{"formula": "Zr2RuTl3", "sg": "P6_3/mmc", "xc": "ML-DFT (r2SCAN)", "energy of the lowest non-ferromagnetic order relative to the ferromagnetic state [meV per magnetic atom]": -1}
{"formula": "MgNi5As3", "sg": "Cmcm", "xc": "ML-DFT (r2SCAN)", "real part of the dielectric constant at a wavelength of 633 nm": -3.7}
{"formula": "SrZn3O4", "sg": "Cmmm", "xc": "ML-DFT (r2SCAN)", "modulus of hydrostatic compression [GPa]": 133}
{"formula": "Y3Pd4", "sg": "Cmmm", "xc": "ML-r2SCAN+rVV10", "transverse speed of sound [km s⁻¹]": 1.87}
{"formula": "AuZrCoNi", "sg": "F-43m", "xc": "ML-DFT (r2SCAN)", "lightness (L*)": 77.9}
{"formula": "Hf2NiPt9", "sg": "P4/mmm", "xc": "ML-DFT (r2SCAN)", "position of the lowest plasmon resonance [eV]": 17.5}
{"formula": "CuZn2WO6", "sg": "P1", "xc": "ML-DFT (r2SCAN)", "energy separation to the next valence band of the same spin [eV]": 0.320}
{"formula": "NiMn3O8", "sg": "R-3m", "xc": "ML-r2SCAN+U", "dE_g/dP [meV/GPa]": -38}
{"formula": "Bi6NbO12", "sg": "R-3", "xc": "ML-r2SCAN+U", "SOC-corrected formation energy [eV/atom]": -1.43}
{"formula": "Hf3InPbB4", "sg": "P3m1", "xc": "ML-DFT (r2SCAN)", "average phonon frequency [cm-1]": 331}
{"formula": "KZrBi", "sg": "P4/nmm", "xc": "ML-DFT (r2SCAN)", "real part of the dielectric constant at a wavelength of 633 nm": 8.2}
{"formula": "Zn5B2S8", "sg": "I-4m2", "case": "at 300 K", "xc": "ML-DFT (r2SCAN)", "ω at 50% κ_ph accumulation [cm-1]": 47.1}
{"formula": "BaMoRuO6", "sg": "P312", "xc": "ML-r2SCAN, of the electrons alone, at long wavelengths", "refr. index": 2.51}
{"formula": "Fd-3m Ge(110) on Pmn21 Cu2CdSiSe4(010)", "xc": "ML-r2SCAN+rVV10", "dipole potential step across the interface [eV]": 0.23}
{"formula": "LuZn4Ge2", "sg": "Pnnm", "xc": "ML-DFT (r2SCAN)", "ratio of bulk modulus to shear modulus": 2.02}
{"formula": "Rb2NaPO4", "sg": "Cmc2_1", "case": "temperature: 300 K", "xc": "ML-DFT (r2SCAN)", "phonon thermal conductivity [W/m·K]": 1.06}
{"formula": "YAsSe", "sg": "Pnma", "xc": "ML-r2SCAN shifted to the HSE06 gap", "n(0)": 3.76}
{"formula": "Ti2S", "sg": "P4/nmm", "xc": "ML-r2SCAN+rVV10", "imaginary dielectric function ε_2 (interband only) at 0.75 eV": 32.6}
{"formula": "Na3MnH5", "sg": "I4/mcm", "case": "(101)-oriented surface", "xc": "ML-DFT (r2SCAN)", "isotropic surface stress f (tensile positive) [N/m]": -0.01}
{"formula": "Cu2MnBr6", "sg": "Pnnm", "xc": "ML-r2SCAN+U+rVV10", "ρλ [×10⁻¹⁶ Ω m²]": 89}
{"formula": "SrSc2Al4Tl2Ag2Te12", "sg": "P1", "xc": "ML-DFT (r2SCAN)", "electron polaron mass [mₑ]": 1.59}
{"formula": "Ba3CdPtO6", "sg": "R-3c", "case": "temperature: 300 K", "xc": "ML-DFT (r2SCAN)", "thermal diffusivity due to phonons [mm²/s]": 1.86}
{"formula": "Ta3Nb3Ru2", "sg": "Immm", "xc": "ML-DFT (r2SCAN)", "imaginary dielectric function ε_2 (interband only) at 3 eV": 20.1}
{"formula": "ScTaIr6", "sg": "P4/mmm", "xc": "ML-DFT (r2SCAN)", "ε_2 at 633 nm": 22.7}